Rough figures, taken from calculations and perturbed at random.

When F_i at the AlAs/GaAs(001) heterointerface (1.56 x 10^14 cm^-2) is treated with approximate DFT-r2SCAN, the interfacial segregation energy relative to bulk GaAs is -0.8 eV.
Based on approximate DFT-r2SCAN, the E_seg (from bulk Si) for Li as an interstitial at the interface of Si0.5Ge0.5 on Si(111) (0.65×10¹⁴ per cm²) (remark: the alloy is an ordered stand-in) is estimated at about -0.01 eV.
The approximate DFT-HSE06 functional places the interfacial segregation energy relative to bulk InP for Fe substituting for Al or In at the In0.5Al0.5As/InP(001) interface (1.43 x 10^14 cm^-2) at 0.0 eV.
The approximate DFT-r2SCAN value of the interfacial segregation energy relative to bulk GaAs for S substituting for As or P at the In0.5Ga0.5P/GaAs(001) interface (0.78 x 10^14 cm^-2) is about -0.2 eV.
Based on approximate DFT-r2SCAN, the interfacial segregation energy relative to bulk GaAs for Be substituting for Ga or In at the In0.5Ga0.5P/GaAs(001) interface (0.78 x 10^14 cm^-2) is estimated at about 0.0 eV.
For Ga substituting for Al or In at the In0.5Al0.5As/InP(001) interface (1.43 x 10^14 cm^-2), we find the approximate DFT-r2SCAN interfacial segregation energy relative to bulk In0.5Al0.5As to be about -0.1 eV.
What does approximate DFT-r2SCAN give for the E_seg (from bulk Ge) of interstitial copper at the interface of germanium grown on (001)-oriented Si0.25Ge0.75 (1.59 x 10^14 cm^-2) (remark: another sort of site lies lower; the alloy is an ordered stand-in)? about -0.1 eV.
With the approximate DFT-r2SCAN functional, the interfacial segregation energy relative to bulk In0.5Ga0.5As for Ge in place of Al, Ga or In at the interface of In0.5Al0.5As on In0.5Ga0.5As(001) (1.44×10¹⁴ per cm²) works out to about 0.06 eV.
System: C in place of N at the interface of AlN on GaN(0001) (2.85×10¹⁴ per cm²); functional: approximate DFT-r2SCAN; interfacial segregation energy relative to bulk GaN: -0.04 eV.
The approximate DFT-r2SCAN functional places the interfacial segregation energy relative to bulk Si0.75Ge0.25 for Sn substituting for Ge or Si at the Si/Si0.75Ge0.25(001) interface (0.41 x 10^14 cm^-2) (remark: the alloy is an ordered stand-in) at about -0.02 eV.
